At the ML-r2SCAN+rVV10 level, Mg in dilute solid solution in hexagonal C (P6₃/mmc, No. 194) shows a solution energy relative to the elemental solute of 6.45 eV.